Values estimated by a neural network for real and hypothetical materials.

At the ML-r2SCAN level, amorphous Si66Ta34 oxynitride with 39% N (remark: a learned potential made the glass) shows a formation energy of -2.08 eV/atom.